Approximate values: calculated results with some random noise added.

According to approximate r²SCAN+rVV10 with HSE06 band edges, the hole barrier from the lower sheet into the upper for a PbI₂/MgAl₂Se₄ heterobilayer (remark: this method failed a lab check: barrier for holes) equals about 1.6 eV.
Note on a BN/MoTeS heterobilayer (remark: this method failed a lab check: barrier for holes): hole barrier from the lower sheet into the upper with approximate r²SCAN+rVV10 with HSE06 band edges is 0.24 eV.
Within the approximate HSE06 hybrid DFT approximation, the migration barrier (in all three dimensions) for Mnᵢ diffusion in zinc-blende BN (q = 0, unpaired electrons: 1) (remark: If the spin changes on the way, to 3 unpaired electrons, the barrier in r2SCAN could be as low as 1.60 eV; If the spin changes on the way, to 3 unpaired electrons, the barrier in HSE06 could be as low as 1.38 eV) takes the value about 1.53 eV.
For Fm-3m Ag(110) on Fddd RuAl2(001) (remark: this method failed a lab check: work of separation), the work of separation expected from approximate r²SCAN+rVV10 is 2.22 J/m².
Applied to a titanium–oxygen divacancy (Va(Ti)–Va(O)) in tetragonal O₃SrTi (I4/mcm) (remark: sensitive to the host's soft mode; the perfect host can distort, which the reference lacks; the host may rearrange around v_O–v_Ti(0); the host may rearrange around v_Ti(0); v_Ti can rearrange into a lower defect), approximate HSE06 hybrid DFT gives the binding energy (positive if they attract) (between neutral defects) as about 5.19 eV.
For vanadium in the Ir matrix (T = 850 K), we find the approximate r2SCAN meta-GGA segregation energy at the deepest site to be -0.1 eV.
